{"formula": "C8H4N2", "sg": "Pmn21", "case": "Ru on H's site", "xc": "ML-r²SCAN with HSE06 band edges", "remark": "further charges may be stable", "trap level Et − Ev (-1/0) [eV]": 3.02}
{"formula": "rhombohedral LaCuO2", "sg": "R-3m", "case": "Cu(i)", "xc": "ML-r²SCAN with HSE06 band edges", "remark": "further charges may be stable", "trap level Et − Ev (-1/0) [eV]": 2.90}
{"formula": "La2SiO5", "sg": "P21/c", "case": "Se on O's site", "xc": "ML-r²SCAN with HSE06 band edges", "remark": "further charges may be stable", "trap level Et − Ev (-1/0) [eV]": 5.13}
{"formula": "orthorhombic Ge2ON2", "sg": "Cmc2_1", "case": "Ge(N)", "xc": "ML-r²SCAN with HSE06 band edges", "remark": "further charges may be stable", "trap level Et − Ev (-1/0) [eV]": 2.73}
{"formula": "Mg3TiO5", "sg": "C2/c", "case": "Sb on O's site", "xc": "ML-r²SCAN", "remark": "further charges may be stable", "trap level Et − Ev (-1/0) [eV]": 3.35}
{"formula": "cubic AcUN3", "sg": "Pm-3m", "case": "Ac(i)", "xc": "ML-r²SCAN with HSE06 band edges", "remark": "further charges may be stable", "trap level Et − Ev (-1/0) [eV]": 1.85}
{"formula": "ScWN3", "sg": "R3c", "case": "Mg on Sc's site", "xc": "ML-r²SCAN with HSE06 band edges", "remark": "further charges may be stable", "trap level Et − Ev (-1/0) [eV]": 0.20}
{"formula": "LaLuO3", "sg": "Pnma", "case": "Zr on Lu's site", "xc": "ML-r²SCAN with HSE06 band edges", "remark": "further charges may be stable", "trap level Et − Ev (-1/0) [eV]": 5.39}